Formula & Space group & System & Theory & Remark & Result \\
\hline
Ca$_4$NiO$_5$ & No. 83 & - & ML-r2SCAN+U & - & estimated band gap 2.99 eV \\
Mg$_3$BeS$_4$ & No. 215 & at T = 300 K & ML-r2SCAN+rVV10 & - & isotopically pure κ$_{ph}$ 22.9 W/m-K \\
La2CoCrO6 & C2/m & - & ML-r2SCAN+U & - & estimated band gap 1.30 eV \\
GaAs$_{0.8125}$Sb$_{0.1875}$/In$_{0.25}$Al$_{0.25}$Ga$_{0.5}$As heterojunction on a (001) InAs$_{0.9375}$Sb$_{0.0625}$ substrate & - & - & ML-HSE06 with spin–orbit coupling & this method failed a lab check & barrier height for holes going from GaAs$_{0.8125}$Sb$_{0.1875}$ to In$_{0.25}$Al$_{0.25}$Ga$_{0.5}$As 0.28 eV \\
zircon-structured ScPO$_4$(100) with a Cr(110) overlayer & - & - & ML-r2SCAN+rVV10 & this method failed a lab check & interfacial cleavage energy 1.11 J/m2 \\
LiAlP2S6 & P21/m & (100) surface & ML-r2SCAN+rVV10 & - & E$_{vac}$ − E$_{VBM}$ 6.53 eV \\
CaMg$_2$InS$_4$ & No. 31 & - & ML-r2SCAN+rVV10 & - & bulk modulus B$_0$ 48.8 GPa \\
Hf$_6$TiPdRh$_5$ & No. 71 & - & ML-r²SCAN & - & formation energy per atom -0.77 eV per atom \\
ordered In$_{0.5}$Al$_{0.5}$N & No. 122 & (101) surface, from the bulk band edges & ML-r2SCAN+rVV10 & - & E$_{vac}$ − E$_{VBM}$ 5.35 eV \\
Zn$_3$SiO$_5$ & No. 129 & - & ML-r²SCAN & - & estimated band gap 2.50 eV \\
Na2Rh2GeSe6 & C2/m & Se vacancy, in the growth that favours it most & ML-r2SCAN+rVV10 with HSE06 band edges & further charges may be stable & formation energy with the Fermi level at midgap 1.76 eV \\
Cs$_3$As$_2$I$_9$ & No. 164 & (10-11) surface & ML-r2SCAN+rVV10 & - & surface formation energy 0.20 J/m2 \\
PtBe$_3$Si$_2$ & No. 61 & - & ML-r²SCAN & - & formation energy per atom -0.20 eV per atom \\
W$_3$Cd gate electrode on HfO$_2$ & - & - & ML-r²SCAN & a learned potential made the glass & unrelaxed W$_{sep}$ 1.32 J/m2 \\
NbCrFe3Os3O15 & P-1 & - & ML-r2SCAN+U and HSE06 & - & static k value 30.0 \\
interface between MoNi$_3$ and H-terminated diamond(110) & - & - & ML-r2SCAN with HSE06 band edges & this method failed a lab check & electron barrier height 4.91 eV \\